Machine-learning estimates, not calculations

According to ML-r2SCAN+rVV10, F-43m TmNiSb(110) on Ibam SiSe2(010) has a W_sep of 0.85 J/m^2. According to ML-r2SCAN+rVV10, a CaCl2(100)/SrAgP(10-10) stack has a W_sep of 0.29 J/m^2. According to ML-r2SCAN+rVV10, Pmmn RuB2(001) on P-3m1 BaMg2As2(10-11) (remark: this method failed a lab check: work of separation) has a W_sep of 1.91 J/m^2. At the ML-r2SCAN+rVV10 level, Pnnm CrB4(100) on R-3m Ba3P2O8(01-15) (remark: this method failed a lab check: work of separation) shows a W_sep of 1.86 J/m^2. At the ML-r2SCAN+rVV10 level, P63/mmc Pt2B(0001) on F-43m CdSe(110) (remark: this method failed a lab check: work of separation) shows a W_sep of 1.44 J/m^2. At the ML-r2SCAN+rVV10 level, RuB2(110) with a Ni(001) overlayer (remark: this method has passed no lab check, and failed one on pairs that react) shows a W_sep of 4.52 J/m^2. According to ML-r2SCAN+rVV10, V2C(111) with a K(110) overlayer (remark: this method has passed no lab check, and failed one on pairs that react) has a W_sep of 0.96 J/m^2. According to ML-r2SCAN+rVV10, a KGa3(112)/tetragonal BaTiO3(100) stack has a W_sep of 0.97 J/m^2. According to ML-r2SCAN+rVV10, a LiTl(100)/rhombohedral Al2O3(0001) stack (remark: this method failed a lab check: work of separation) has a W_sep of 1.98 J/m^2. At the ML-r2SCAN+rVV10 level, Cmcm Fe3Al2Si4(001) on I4/mmm NbPd3(112) shows a W_sep of 3.81 J/m^2. At the ML-r2SCAN+rVV10 level, a Zr5Te4(110)/KLuS2(10-11) stack (remark: this method failed a lab check: work of separation) shows a W_sep of 0.59 J/m^2. According to ML-r2SCAN+rVV10, a ThOS(001)/CaCl2(010) stack has a W_sep of 0.69 J/m^2. At the ML-r2SCAN+rVV10 level, a ScPt(110)/Pt(111) stack shows a W_sep of 4.19 J/m^2. According to ML-r2SCAN+rVV10, P63/mmc Tc(0001) on P63/mmc PdTe(10-10) has a W_sep of 2.64 J/m^2. At the ML-r2SCAN+rVV10 level, O-terminated PdCoO2(0001) with a NiAl(110) overlayer (remark: this method has passed no lab check, and failed one on pairs that react) shows a W_sep of 3.74 J/m^2. At the ML-r2SCAN+rVV10 level, a SrSnO3(010)/SmSF(001) stack shows a W_sep of 1.15 J/m^2. According to ML-r2SCAN+rVV10, Y(0001) on PbWO4(001) (scheelite structure) (remark: this method failed a lab check: a work of adhesion's change between two substrates) has a W_sep of 2.09 J/m^2. According to ML-r2SCAN+rVV10, a RbSmS2(0001)/Rb2PbCl6(111) stack has a W_sep of 0.54 J/m^2. According to ML-r2SCAN+rVV10, an Ac(111)/RbTbSe2(10-14) stack (remark: this method failed a lab check: work of separation) has a W_sep of 0.85 J/m^2. At the ML-r2SCAN+rVV10 level, a Cu(100)/Ta3B2(100) stack shows a W_sep of 3.84 J/m^2. According to ML-r2SCAN+rVV10, a NdScO3(001)/ZnSnP2(110) stack has a W_sep of 1.28 J/m^2. According to ML-r2SCAN+rVV10, a ZrTe(10-10)/Rh(111) stack has a W_sep of 1.99 J/m^2. According to ML-r2SCAN+rVV10, a BaAg5(0001)/Pt(110) stack has a W_sep of 3.23 J/m^2. According to ML-r2SCAN+rVV10, tetragonal zirconia-structured ZrO2(101) with a Re(0001) overlayer (remark: this method failed a lab check: a work of adhesion's change between two substrates) has a W_sep of 1.61 J/m^2.